Learned estimates of DFT results for real and hypothetical materials (not calculations):

zircon gadolinium vanadate(100) surface | an ML model of the study of adsorption in HSE06 (starting from r²SCAN's structures) | HSE06 adsorption energy of H2O -0.74 eV
CaLaSb4 (space group Cmmm) | ML-r²SCAN+rVV10 | E_f -0.81 eV atom⁻¹
PbVON (space group P4/mmm) | ML-r2SCAN meta-GGA | modulus of elasticity in shear 53 GPa
intermetallic Ni7Be4Hg(001) surface (space group P4/nmm) | ML-RPBE | adsorption energy of CO calculated with the RPBE functional -0.22 eV
ordered K0.5Rb0.5SbF4 (space group Cm) | ML-r2SCAN meta-GGA | effective mass of electrons 1.51 m₀
Ti4InN (titanium indium nitride) (space group Cmcm) | ML-r2SCAN meta-GGA | resistivity ρ at 300 K 65 μΩ-cm
In0.75Al0.25As0.4375P0.5625/InxAl1−xAs (x = 0.125) heterojunction grown on InP(001) | ML-HSE06 with spin–orbit coupling (remark: this method failed a lab check) | valence band lineup (In0.75Al0.25As0.4375P0.5625 measured from In0.125Al0.875As) -0.02 eV
K4PdP2S8 (space group P-1) | ML-r²SCAN+rVV10 | estimated bandgap 1.93 eV